Formula; Symmetry; System; Theory; Result
InSn(BF4)F2; No. 5; -; ML-r²SCAN+rVV10; CBM effective mass 1.02 m_0
monolayer BiOBr on graphite; -; -; ML-r²SCAN+rVV10; work per unit area to rigidly separate the interface 0.26 J m-2
Ba3Al13PSe3S20; Ima2; -; ML-r²SCAN; r2SCAN electronic dielectric constant 4.71
Sn4Mo3P8WO32; P21/c; (110) surface; ML-r²SCAN+rVV10; E_vac − E_VBM 5.58 eV